According to ML-r2SCAN, Sr<sub>5</sub>Y<sub>2</sub>O<sub>8</sub> (space group Pmc2<sub>1</sub>) has an estimated band gap of 3.6 eV.
At the ML-r2SCAN level, a crystalline NbW/a-HfO<sub>2</sub> gate stack, with 2 O/nm² at the interface (remark: a learned potential made the glass) shows a unrelaxed work of separation of 3.1 J/m².